Within ML-r2SCAN, amorphous Mg65Sb24Ti11 oxide (remark: a learned potential made the glass) is found to have a predicted gap with tail states of 3.20 eV.